Predictions of a model fitted to DFT for possibly hypothetical materials (not simulated directly)

We ran ML-r²SCAN with HSE06 band edges on nickel incorporated on the potassium sublattice (Ni_K) in K₂Sb₄S₇ (space group C2/c) (remark: further charges may be stable) and found that its ε(+1/0) − E_v is 0.82 eV.
We ran ML-r²SCAN with HSE06 band edges on promethium incorporated on the calcium sublattice (Pm_Ca) in Zn₄CaO₅ (space group P4̄) (remark: further charges may be stable; 4f levels left out) and found that its ε(+1/0) − E_v is 2.80 eV.
When fluorine incorporated on the oxygen sublattice (F_O) in Ca₂SiO₄ (space group I4/mmm) is calculated with ML-HSE06 hybrid DFT (remark: further charges may be stable), the ε(+1/0) − E_v is 5.98 eV.
When selenium incorporated on the phosphorus sublattice (Se_P) in Ca₃AlP₃ (space group P1̄) is calculated with ML-HSE06 hybrid DFT (remark: further charges may be stable), the ε(+1/0) − E_v is 1.94 eV.
When strontium incorporated on the silver sublattice (Sr_Ag) in AgAl₅Se₈ (space group P4̄2m) is calculated with ML-r²SCAN+rVV10 with HSE06 band edges (remark: further charges may be stable), the ε(+1/0) − E_v is 2.17 eV.
When lithium incorporated on the magnesium sublattice (Li_Mg) in Mg₂Cd₂Te₃Se (space group C2) is calculated with ML-r²SCAN+rVV10 with HSE06 band edges (remark: further charges may be stable), the ε(+1/0) − E_v is 0.16 eV.
We ran ML-HSE06 hybrid DFT on neodymium incorporated on the zinc sublattice (Nd_Zn) in Zn₄Sn₂PbS₈ (space group Cc) (remark: further charges may be stable; 4f levels left out) and found that its ε(+1/0) − E_v is 1.99 eV.
When a cadmium interstitial (Cdᵢ) in HgCd₃S₄ (space group P4̄3m) is calculated with ML-HSE06 hybrid DFT (remark: further charges may be stable), the ε(+1/0) − E_v is 1.69 eV.
When beryllium incorporated on the iron sublattice (Be_Fe) in Fe₂O₃ (space group C2/m) is calculated with ML-PBE0 (remark: further charges may be stable), the ε(+1/0) − E_v is 0.70 eV.
We ran ML-DD-RSH-CAM on the antimony vacancy (V_Sb) in Fr₄HgSb₂ (space group R3̄m) (remark: further charges may be stable) and found that its ε(+1/0) − E_v is 1.54 eV.
We ran ML-HSE06 hybrid DFT on antisite phosphorus on the indium sublattice (P_In) in InAlP₂ (space group I4̄2d) (remark: further charges may be stable) and found that its ε(+1/0) − E_v is 1.32 eV.
When Si on O's site in Na14Cd2O9 (space group P-3) is calculated with ML-r²SCAN with HSE06 band edges (remark: further charges may be stable), the ε(+1/0) − E_v is 2.49 eV.